Estimated by a model fitted to DFT

crystal, method, remark, work of separation [J/m²]
film of orthorhombic Pd3Te2(010) on monoclinic NdB3O6(10-1), estimated r2SCAN+rVV10, this method failed a lab check: work of separation, 0.56
Pm-3m ZrRu(110) on R-3m RbSmSe2(10-14), estimated r2SCAN+rVV10, this method failed a lab check: work of separation, 1.5
Cmcm ZrSi2(010) on P4/mmm FePt(100), estimated r2SCAN+rVV10, -, 4.37
film of trigonal BaSb2O6(11-20) on orthorhombic Sn2S3(001), estimated r2SCAN+rVV10, -, 0.36
film of cubic BaMoO3(110) on tetragonal CuAlSe2(101), estimated r2SCAN+rVV10, this method failed a lab check: work of separation, 0.86
F-43m TiNiSn(110) on P4/nmm LaCuOS(001), estimated r2SCAN+rVV10, -, 2.37
film of cubic ZrIr3(100) on tetragonal Ba2CaWO6(110), estimated r2SCAN+rVV10, this method failed a lab check: work of separation, 1.66
film of TiSi2(111) [Fddd] on tetragonal Sr4P2O(001), estimated r2SCAN+rVV10, this method failed a lab check: work of separation, 1.31
film of cubic VH2(111) on cubic AuZn(111), estimated r2SCAN+rVV10, -, 1.71
film of cubic Co2MnSi(211) on tetragonal YSi2(103), estimated r2SCAN+rVV10, -, 3.04
film of trigonal Ta2N(10-10) on 4H SiC(11-20), estimated r2SCAN+rVV10, this method failed a lab check: work of separation, 3.89
film of orthorhombic NiSi(001) on tetragonal ZnGa2S4(100), estimated r2SCAN+rVV10, this method failed a lab check: work of separation, 1.16
film of cubic LuIr2(110) on cubic ZnTe(110), estimated r2SCAN+rVV10, this method failed a lab check: work of separation, 2.01
C2/m BiSe2(100) on P4/nmm AgLaOS(001), estimated r2SCAN+rVV10, -, 0.99
P63/mmc Hf3Al3C5(0001) on P63/mmc Dy(0001), estimated r2SCAN+rVV10, -, 3.05
film of hexagonal Tc(0001) on orthorhombic Zr2Se(010), estimated r2SCAN+rVV10, -, 3.61
film of hexagonal LaSeF(10-12) on orthorhombic V2MoO8(010), estimated r2SCAN+rVV10, -, 1.62
film of tetragonal YB4(100) on hexagonal Sc5Si3(0001), estimated r2SCAN+rVV10, -, 3.44
film of orthorhombic CrB(111) on cubic Al(111), estimated r2SCAN+rVV10, -, 3.15
Pm-3m Sc3InN(111) on P6422 TaSi2(0001), estimated r2SCAN+rVV10, -, 3.36
film of tetragonal Co2B(101) on orthorhombic TiSi(001), estimated r2SCAN+rVV10, -, 3.52
P21/c Pd7Se2(100) on P63/m Ti3Se4(10-10), estimated r2SCAN+rVV10, -, 2.09
film of rhombohedral Ba3V2O8(0001) on orthorhombic CaSc2O4(001), estimated r2SCAN+rVV10, -, 0.79
Pb(111) on ZnTiO3(10−14) (ilmenite structure), estimated r2SCAN+rVV10, this method failed a lab check: a work of adhesion's change between two substrates, 0.53
CuPd(110)/Ti-ended Ti3SiC2(0001) (312 MAX structure) stack, estimated r2SCAN+rVV10, "this method has passed no lab check, and failed one on pairs that react", 4.73
film of cubic GaAs(110) on rhombohedral MoS2(0001), estimated r2SCAN+rVV10, -, 0.26
P-3m1 SnS2(0001) on 6H SiC(0001)A, estimated r2SCAN+rVV10, -, 1.02
film of orthorhombic AuSn4(001) on monoclinic Sr2Ru3O10(100), estimated r2SCAN+rVV10, -, 1.35
film of cubic LaH2(110) on cubic Rb2SnCl6(110), estimated r2SCAN+rVV10, this method failed a lab check: work of separation, 1.61
Pm-3m KMgF3(100) on P-3m1 CaMg2Sb2(0001), estimated r2SCAN+rVV10, -, 0.74
film of hexagonal Re(0001) on cubic NbC(100), estimated r2SCAN+rVV10, -, 3.68
film of cubic Nb3Au(110) on tetragonal TiAl3(112), estimated r2SCAN+rVV10, -, 3.65